A fitted model's guesses for known or invented materials (not calculations)

Within ML-HSE06 + SOC, In0.0625Al0.125Ga0.8125As/GaAs0.3125P0.6875 on GaAs(001) (remark: this method failed a lab check) is found to have a valence-band offset (first layer minus the second layer) of 0.14 eV.
In0.125Ga0.875As0.8125P0.1875/Al0.1875Ga0.8125P on GaAs(001) was studied in ML-HSE06 + SOC (remark: this method failed a lab check), where its valence-band offset (first layer minus the second layer) equals 0.35 eV.
Within ML-HSE06 + SOC, Al0.3125Ga0.6875Sb/In0.5Al0.375Ga0.125As on InP(110) (remark: this method failed a lab check) is found to have a valence-band offset (first layer minus the second layer) of 0.99 eV.
Within ML-HSE06 + SOC, In0.0625Al0.9375As0.3125Sb0.6875/Cd0.125Mg0.875S0.4375Se0.5625 on InP(001) (remark: this method failed a lab check) is found to have a valence-band offset (first layer minus the second layer) of 2.24 eV.
a Ge₀.₉₃₇₅Si₀.₀₆₂₅/Ge heterostructure, pseudomorphic on Ge(001) was studied in ML-HSE06 + SOC (remark: this method failed a lab check), where its valence-band offset (first layer minus the second layer) equals -0.04 eV.
an In₀.₃₁₂₅Al₀.₆₈₇₅As₀.₇₅P₀.₂₅/Ga₀.₅₆₂₅In₀.₄₃₇₅P heterostructure, pseudomorphic on AlAs₀.₇₅P₀.₂₅(001) was studied in ML-HSE06 + SOC (remark: this method failed a lab check), where its valence-band offset (first layer minus the second layer) equals 0.14 eV.
a GaAs/Al₀.₃₇₅Ga₀.₆₂₅As₀.₇₅P₀.₂₅ heterostructure, pseudomorphic on GaAs(110) was studied in ML-HSE06 + SOC (remark: this method failed a lab check), where its valence-band offset (first layer minus the second layer) equals 0.30 eV.
Within ML-HSE06 + SOC, Si0.4375Ge0.5625/Si0.71875Ge0.28125 on Si(110) (remark: this method failed a lab check) is found to have a valence-band offset (first layer minus the second layer) of 0.31 eV.
a Ga₀.₇₅Al₀.₂₅N/Al₀.₆₈₇₅In₀.₃₁₂₅N heterostructure, pseudomorphic on GaN(0001) was studied in ML-HSE06 + SOC (remark: this method failed a lab check), where its valence-band offset (first layer minus the second layer) equals -0.17 eV.
a Ga₀.₆₂₅In₀.₃₇₅As/In₀.₆₂₅Ga₀.₃₇₅As₀.₅P₀.₅ heterostructure, pseudomorphic on In₀.₃₁₂₅Al₀.₆₈₇₅As(001) was studied in ML-HSE06 + SOC (remark: this method failed a lab check), where its valence-band offset (first layer minus the second layer) equals 0.20 eV.
Within ML-HSE06 + SOC, GaAs0.6875P0.3125/In0.3125Al0.6875As0.4375P0.5625 on GaAs(110) (remark: this method failed a lab check) is found to have a valence-band offset (first layer minus the second layer) of 0.48 eV.
Within ML-HSE06 + SOC, Zn0.5625Cd0.4375S/Zn0.1875Mg0.8125S0.3125Se0.6875 on MgS0.6875Se0.3125(001) (remark: this method failed a lab check) is found to have a valence-band offset (first layer minus the second layer) of 0.27 eV.
an In₀.₃₁₂₅Ga₀.₆₈₇₅As₀.₇₅Sb₀.₂₅/Al₀.₁₂₅Ga₀.₈₇₅As₀.₈₁₂₅Sb₀.₁₈₇₅ heterostructure, pseudomorphic on GaAs₀.₀₆₂₅Sb₀.₉₃₇₅(001) was studied in ML-HSE06 + SOC (remark: this method failed a lab check), where its valence-band offset (first layer minus the second layer) equals -0.01 eV.
Within ML-HSE06 + SOC, a Ga₀.₂₅In₀.₇₅As/MgSe heterostructure, pseudomorphic on In₀.₈₁₂₅Al₀.₁₈₇₅P(001) (remark: this method failed a lab check) is found to have a valence-band offset (first layer minus the second layer) of 1.90 eV.
an AlSb/AlSb₀.₈₇₅As₀.₁₂₅ heterostructure, pseudomorphic on GaSb(110) was studied in ML-HSE06 + SOC (remark: this method failed a lab check), where its valence-band offset (first layer minus the second layer) equals 0.10 eV.
Within ML-HSE06 + SOC, a GaSb₀.₇₅As₀.₂₅/In₀.₉₃₇₅Al₀.₀₆₂₅As₀.₇₅P₀.₂₅ heterostructure, pseudomorphic on Hg₀.₃₇₅Mg₀.₆₂₅S(001) (remark: this method failed a lab check) is found to have a valence-band offset (first layer minus the second layer) of 0.72 eV.
an In₀.₆₂₅Ga₀.₃₇₅As₀.₇₅Sb₀.₂₅/Al₀.₁₂₅Ga₀.₈₇₅As₀.₁₈₇₅Sb₀.₈₁₂₅ heterostructure, pseudomorphic on GaSb(001) was studied in ML-HSE06 + SOC (remark: this method failed a lab check), where its valence-band offset (first layer minus the second layer) equals -0.22 eV.
Within ML-HSE06 + SOC, an InAs/Al₀.₃₇₅In₀.₆₂₅As heterostructure, pseudomorphic on In₀.₂₅Ga₀.₇₅As(001) (remark: this method failed a lab check) is found to have a valence-band offset (first layer minus the second layer) of 0.31 eV.
Within ML-HSE06 + SOC, an In₀.₀₆₂₅Ga₀.₉₃₇₅As₀.₆₂₅P₀.₃₇₅/ZnTe₀.₃₁₂₅Se₀.₆₈₇₅ heterostructure, pseudomorphic on InAs(001) (remark: this method failed a lab check) is found to have a valence-band offset (first layer minus the second layer) of 0.49 eV.
Within ML-HSE06 + SOC, a CdSe/Mg₀.₉₃₇₅Hg₀.₀₆₂₅S heterostructure, pseudomorphic on ZnSe(001) (remark: this method failed a lab check) is found to have a valence-band offset (first layer minus the second layer) of 1.47 eV.
an In₀.₁₈₇₅Ga₀.₈₁₂₅As₀.₆₂₅Sb₀.₃₇₅/ZnSe heterostructure, pseudomorphic on GaAs(110) was studied in ML-HSE06 + SOC (remark: this method failed a lab check), where its valence-band offset (first layer minus the second layer) equals 1.63 eV.
Within ML-HSE06 + SOC, a Ge₀.₉₆₈₇₅Si₀.₀₃₁₂₅/Si₀.₁₈₇₅Ge₀.₆₈₇₅Sn₀.₁₂₅ heterostructure, pseudomorphic on InP(001) (remark: this method failed a lab check) is found to have a valence-band offset (first layer minus the second layer) of 0.09 eV.
Within ML-HSE06 + SOC, a Si₀.₃₇₅Ge₀.₅₃₁₂₅Sn₀.₀₉₃₇₅/Ge₀.₃₁₂₅Si₀.₆₈₇₅ heterostructure, pseudomorphic on Ge(001) (remark: this method failed a lab check) is found to have a valence-band offset (first layer minus the second layer) of 0.21 eV.
an Al₀.₅₆₂₅In₀.₄₃₇₅As/GaSb₀.₇₅As₀.₂₅ heterostructure, pseudomorphic on GaSb(001) was studied in ML-HSE06 + SOC (remark: this method failed a lab check), where its valence-band offset (first layer minus the second layer) equals -0.66 eV.